Estimated by a model fitted to DFT

crystal & symmetry & case & functional & remark & result \\
\hline
bulk 2H-MoS2 & - & Mg on Mo's site next to Si on S's site & ML-predicted HSE06 & shallow levels aren't counted & depth of the -1/-2 level below the CBM 0.32 eV \\
C & Fd-3m & nearest-neighbour configuration of Sn on the C sublattice and interstitial Mn & surrogate HSE06 & shallow levels aren't counted & transition level below conduction band (0/-1) 0.43 eV \\
beta-Ga2O3 & C2/m & nearest-neighbour configuration of Zn substituting for Ga and substitutional Sr on the Ga site & ML-HSE06 & shallow levels aren't counted & 0/-1 thermodynamic level below the CBM 3.04 eV \\
wurtzite GaN & - & nearest-neighbour pair of S occupying one N site and the V_N defect & ML-predicted HSE06 & shallow levels aren't counted & ε(+2/+1) measured down from the conduction band edge 0.77 eV \\
monoclinic ZrO2 & - & substitutional W on the Zr site directly beside a single S atom replacing O & ML-HSE06 & shallow levels aren't counted & E_C − ε(+2/+1) 2.26 eV \\
rutile TiO2 & - & nearest-neighbour configuration of interstitial Fe and the Fe_i defect & estimated HSE06 & shallow levels aren't counted & distance of the +2/+1 level below the conduction band 0.3 eV \\
4H-SiC & - & nearest-neighbour pair of the F interstitial and the N interstitial & estimated HSE06 & shallow levels aren't counted & 0/-1 transition level relative to the CBM (downward) 1.13 eV \\
wurtzite AlN & P63mc & S_N-Cr_i pair & ML-predicted HSE06 & shallow levels aren't counted & +4/+3 thermodynamic level below the CBM 5.47 eV \\
corundum (Al2O3) & - & Si substituting for O in the first coordination shell of the H interstitial & surrogate HSE06 & shallow levels aren't counted & CBM-referenced depth of ε(+1/0) 4.77 eV \\
beta-Si3N4 & - & Re_Si-Zn_Si pair & surrogate HSE06 & shallow levels aren't counted & depth of the 0/-1 level below the CBM 3.86 eV \\
h-BN & P63/mmc & Sr on B's site next to a vacancy of B & estimated HSE06 & shallow levels aren't counted & transition level below conduction band (-1/-2) 1.53 eV \\
diamond-cubic Ge & - & interstitial O with the S-on-Ge substitution as its nearest neighbour & estimated HSE06 & shallow levels aren't counted & +2/+1 level below the conduction band minimum 0.47 eV \\
cubic AlAs & - & Mg on Al's site next to interstitial As & ML-estimated HSE06 & shallow levels aren't counted & 0/-1 transition level relative to the CBM (downward) 0.58 eV \\
2H-WS2 & - & nearest-neighbor pair of a Fe interstitial and a Cu_i interstitial & estimated HSE06 & shallow levels aren't counted & ε(+2/+1) measured down from the conduction band edge 0.97 eV \\
bixbyite In2O3 & Ia-3 & complex of a N_O substitution and a Ti_In substitution & ML-HSE06 & shallow levels aren't counted & ε(+2/0) measured down from the conduction band edge 1.08 eV \\
zinc-blende ZnTe & - & S_Te-Cr_i pair & surrogate HSE06 & shallow levels aren't counted & charge transition level (+2/+1) below the conduction band minimum 2.06 eV \\
monoclinic HfO2 & - & Cu_i defect as a nearest neighbour of an extra Li atom between lattice sites & estimated HSE06 & shallow levels aren't counted & ε(+2/0) measured down from the conduction band edge 1.17 eV \\
HfSiO4 & I41/amd & Y_Hf-Zn_Si complex & ML-HSE06 & shallow levels aren't counted & transition level below conduction band (-2/-3) 5.02 eV \\
wurtzite BeO & - & F on the O site next to a Ta_Be substitution & ML-HSE06 & shallow levels aren't counted & transition level below conduction band (+3/+2) 6.4 eV \\